Machine-learning estimates, not calculations

* zircon (ZrSiO4), Ca–vacancy complex (Ca_Zr–Vac_Zr): ML-HSE06 (remark: shallow levels aren't counted) charge-state transition level (4-/6-) referenced to the VBM 2.69 eV
* cubic Sc2O3 (space group Ia-3), Al–Mn complex (Al_Sc–Mn_i): ML-predicted HSE06 binding energy (Fermi energy at the conduction band edge, energy cost of separating the pair) 0.49 eV
* anatase TiO2, Sc–Y complex (Sc_Ti–Y_Ti): ML-predicted HSE06 binding energy (Sc_Ti (q = -1) + Y_Ti (q = +1) → (Sc_Ti-Y_Ti) (q = 0), energy cost of separating the pair) 0.41 eV
* SiC (space group P63mc), vacancy-assisted diffusion of substitutional As on Si sites, 4H, q=+3: ML-r2SCAN migration barrier 6.11 eV
* YOF (space group R-3m), Ti_i diffusion, rhombohedral, q=+1: ML-HSE06 migration barrier 2.14 eV
* C (space group Fd-3m), Pd migration by the vacancy mechanism, diamond-cubic, on C's site, paired with a vacancy of C, charge +1: ML-estimated HSE06 migration barrier 8.17 eV
* α-Al2O3 (space group R-3c), Sc on Al's site next to interstitial O: ML-predicted HSE06 (remark: shallow levels aren't counted) charge-state transition level (0/2-) under the CBM 4.01 eV
* HfO2 (space group Pca21), As–Cu complex (As_Hf–Cu_i): ML-predicted HSE06 (remark: shallow levels aren't counted) charge-state transition level (3+/2+) referenced to the VBM 2.07 eV
* monoclinic ZrO2 (space group P21/c), As on Zr's site next to Sr on Zr's site: ML-predicted HSE06 binding energy (Fermi level at the host's own trapped hole's level, energy cost of separating the pair) 0.82 eV
* Ge, Te–H complex (Te_Ge–H_i): ML-predicted HSE06 binding energy (Fermi energy at mid-gap, energy cost of separating the pair) 1.16 eV
* MgO (space group Fm-3m), Bi migration by the interstitial mechanism, rock-salt, charge +3: surrogate HSE06 migration barrier 2.18 eV
* ordered Si0.5Ge0.5 (space group F-43m), Fe_i diffusion, ordered zinc-blende, q=+3: ML-predicted HSE06 migration barrier 0.95 eV
* Y2O3 (space group Ia-3), Te migration by the vacancy mechanism, bixbyite, on O's site, paired with a vacancy of O, charge +2: estimated r2SCAN migration barrier 2.46 eV
* In2O3 (space group Ia-3), Fe_i diffusion, bixbyite, q=+4: surrogate r2SCAN migration barrier 1.26 eV
* Si, Sb–Cr complex (Sb_Si–Cr_i): estimated HSE06 binding energy (Fermi energy at the valence band edge, energy cost of separating the pair) -0.36 eV
* bromellite (BeO), Si–Zr complex (Si_O–Zr_Be): ML-HSE06 binding energy (Fermi energy at the conduction band edge, energy cost of separating the pair) 0.17 eV
* GaN (space group P63mc), Ba migration by the vacancy mechanism, wurtzite, on Ga's site, paired with a vacancy of Ga, charge -4: surrogate r2SCAN migration barrier 2.68 eV
* ZnSe, La_i diffusion, q=+3: estimated r2SCAN migration barrier 1.28 eV
* wurtzite AlN (space group P63mc), P on Al's site next to S on N's site: surrogate HSE06 binding energy (P_Al (q = -2) + S_N (q = +1) → (P_Al-S_N) (q = -1), energy cost of separating the pair) 2.38 eV
* GaAs, La–Cu complex (La_Ga–Cu_i): estimated HSE06 binding energy (La_Ga (q = 0) + Cu_i (q = -1) → (La_Ga-Cu_i) (q = -1), energy cost of separating the pair) 0.24 eV
* ordered Hf0.5Zr0.5O2 (space group Pc), Ti–Li complex (Ti_Zr–Li_i), ordered alloy structure: surrogate HSE06 binding energy (Ti_Zr (q = -1) + Li_i (q = +1) → (Ti_Zr-Li_i) (q = 0), energy cost of separating the pair) 0.59 eV
* Al5Y3O12 (space group Ia-3d), Fe_i diffusion, garnet, q=+2: surrogate r2SCAN migration barrier 0.78 eV
* hexagonal La2O3 (space group P-3m1), Ga–Ni complex (Ga_La–Ni_i): surrogate HSE06 binding energy (Ga_La (q = 0) + Ni_i (q = 0) → (Ga_La-Ni_i) (q = 0), energy cost of separating the pair) 0.8 eV
* ZnGaInO4 (space group P2/m), Li–Si complex (Li_In–Si_O), ordered alloy structure: ML-HSE06 binding energy (neutral pair from neutral constituents, energy cost of separating the pair) 4.83 eV
* Si3N4 (space group P63/m), S migration by the interstitial mechanism, β-phase, charge +2: surrogate r2SCAN migration barrier 0.66 eV
* α-quartz GeO2, Cu–Mg complex (Cu_Ge–Mg_Ge): estimated HSE06 binding energy (Cu_Ge (q = 0) + Mg_Ge (q = 0) → (Cu_Ge-Mg_Ge) (q = 0), energy cost of separating the pair) 2.02 eV
* h-BN (space group P63/mmc), F–Ni complex (F_N–Ni_B): estimated HSE06 binding energy (F_N (q = +1) + Ni_B (q = -1) → (F_N-Ni_B) (q = 0), energy cost of separating the pair) 3.96 eV
* alpha-quartz SiO2 (space group P3221), Ge on Si's site next to interstitial Li: ML-predicted HSE06 binding energy (Fermi energy at the conduction band edge, energy cost of separating the pair) 2.07 eV